Calculated results with some random noise added

Formula & Symmetry & Case & Functional & Remark & Result \\
\hline
α-quartz SiO2 & P3221 & Zr on Si's site next to interstitial Li & approximate HSE06 & - & pairing energy (positive = bound) for E$_F$ at midgap 0.63 eV \\
monoclinic HfO$_2$ & P2$_1$/c & Mg–In complex (Mg$_{Hf}$–In$_{Hf}$) & approximate HSE06 & - & pairing energy (positive = bound) for In$_{Hf}^{1-}$ + Mg$_{Hf}^{0}$ → (In$_{Hf}$–Mg$_{Hf}$)$^{1-}$ 0.17 eV \\
ordered Hf$_{0.5}$Zr$_{0.5}$O$_2$ & Pc & Sr–C complex (Sr$_{Hf}$–C$_{O}$), ordered alloy & approximate HSE06 & - & ε(4−/3−) − E$_v$ 4.22 eV \\
rocksalt MgO & Fm-3m & migration of the Zn$_{Mg}$–V$_{Mg}$ pair, doubly negative & approximate r2SCAN & 1 of the search's elastic bands or relaxations gave no result, which could hide a lower path & migration barrier in all three dimensions 1.93 eV \\
sapphire (Al$_2$O$_3$) & - & N–Ga complex (N$_{O}$–Ga$_{Al}$) & approximate HSE06 & - & E$_c$ − ε(1+/2+) 6.87 eV \\
GaN & P63mc & Al migration by the interstitial mechanism, wurtzite, charge +1 & approximate r2SCAN & - & energy barrier for migration within the (0 0 1) plane 1.7 eV \\
ZnTe & F-43m & P–N complex (P$_{Te}$–N$_{Te}$) & approximate HSE06 & the host may rearrange around N_Te–P_Te(+2) & pairing energy (positive = bound) for E$_F$ at the VBM 1.05 eV \\
diamond cubic Si & - & Te–N complex (Te$_{Si}$–N$_{Si}$) & approximate HSE06 & - & pairing energy (positive = bound) for neutral pair from neutral constituents 2.52 eV \\
c-In$_2$O$_3$ & - & F–Mg complex (F$_{i}$–Mg$_{In}$) & approximate HSE06 & Mg_In–F_i can rearrange into a lower defect & ε(2−/1−) − E$_v$ 1.52 eV \\
InGaZnO$_4$ & P2/m & O–Sn complex (O$_{i}$–Sn$_{In}$), ordered alloy & approximate HSE06 & - & pairing energy (positive = bound) for Sn$_{In}^{1+}$ + O$_{i}^{0}$ → (Sn$_{In}$–O$_{i}$)$^{1+}$ 0.17 eV \\
4H-SiC & P63mc & Cl on C's site next to interstitial F & approximate HSE06 & - & ε(1−/0) − E$_v$ 2.95 eV \\
2H-AlN & - & Ti–Li complex (Ti$_{Al}$–Li$_{Al}$) & approximate HSE06 & - & pairing energy (positive = bound) for Li$_{Al}^{1-}$ + Ti$_{Al}^{1+}$ → (Li$_{Al}$–Ti$_{Al}$)$^{0}$ 0.43 eV \\